Machine-learning estimates, not calculations

* LaOCl(001) (matlockite type) with a Sr(111) overlayer: ML-predicted r²SCAN+rVV10 (remark: this method failed a lab check: a work of adhesion's change between two substrates) work of separation 0.39 J/m²
* Pm-3m LaMg(110) on Pmmm KAuO2(010): ML-predicted r²SCAN+rVV10 (remark: this method failed a lab check: work of separation) work of separation 1.59 J/m²
* Pbcn CaNb2O6(100) on I-42m Ag2ZnSnS4(001): ML-predicted r²SCAN+rVV10 work of separation 1.28 J/m²
* TaN(10-10) [P-6m2] grown on rock-salt ThSe(100): ML-predicted r²SCAN+rVV10 work of separation 2.33 J/m²
* Pm-3m HoTl(100) on R-3m B6O(01-12): ML-predicted r²SCAN+rVV10 (remark: this method failed a lab check: work of separation) work of separation 3.85 J/m²
* Pm-3m NbIr3(111) on Fm-3m HgF2(110): ML-predicted r²SCAN+rVV10 (remark: this method failed a lab check: work of separation) work of separation 2.8 J/m²
* cubic YMg(100) grown on monoclinic Sc2Si2O7(110): ML-predicted r²SCAN+rVV10 (remark: this method failed a lab check: work of separation) work of separation 1.37 J/m²
* cubic LaH2(110) grown on hexagonal Ti2GaC(0001): ML-predicted r²SCAN+rVV10 work of separation 1.9 J/m²
* Fm-3m InTe(100) on Fm-3m TiC(100): ML-predicted r²SCAN+rVV10 work of separation 0.72 J/m²
* pyrite-type PdAs2(100) grown on tetragonal Cu2CdSiTe4(001): ML-predicted r²SCAN+rVV10 (remark: this method failed a lab check: work of separation) work of separation 0.74 J/m²
* orthorhombic RuB2(001) grown on fcc Ni(111): ML-predicted r²SCAN+rVV10 work of separation 3.38 J/m²
* cubic Rb2S(110) grown on tetragonal CaMoO4(001): ML-predicted r²SCAN+rVV10 work of separation 0.48 J/m²
* tetragonal Co2B(110) grown on hexagonal Na3Sb(10-10): ML-predicted r²SCAN+rVV10 (remark: this method failed a lab check: work of separation) work of separation 1.65 J/m²
* sulvanite-type Cu3TaTe4(110) grown on cubic BaSnO3(110): ML-predicted r²SCAN+rVV10 work of separation 0.86 J/m²
* hexagonal SrAg5(11-21) grown on orthorhombic FeP2(001): ML-predicted r²SCAN+rVV10 (remark: this method failed a lab check: work of separation) work of separation 2.04 J/m²
* cubic RbAu(110) grown on cubic BP(110): ML-predicted r²SCAN+rVV10 work of separation 0.89 J/m²
* trigonal La2O3(01-11) grown on scheelite CaWO4(001): ML-predicted r²SCAN+rVV10 work of separation 1.06 J/m²
* cubic VN(100) grown on cubic Yb(100): ML-predicted r²SCAN+rVV10 work of separation 1.67 J/m²
* cubic SrHg(100) grown on C15 YNi2(110): ML-predicted r²SCAN+rVV10 work of separation 2.28 J/m²
* hexagonal PbI2(0001) [4H polytype] grown on trigonal MgBr2(0001): ML-predicted r²SCAN+rVV10 work of separation 0.15 J/m²
* tetragonal Cr5B3(112) grown on hexagonal Mg(10-10): ML-predicted r²SCAN+rVV10 work of separation 2.88 J/m²
* D022 NbGa3(101) grown on cubic SrTl(111): ML-predicted r²SCAN+rVV10 work of separation 1.99 J/m²
* hexagonal WC(10-11) grown on hexagonal LaCu2(10-11): ML-predicted r²SCAN+rVV10 work of separation 3.07 J/m²
* P-62m Pd2Si(11-21) on P63/mmc Hf(0001): ML-predicted r²SCAN+rVV10 work of separation 4.01 J/m²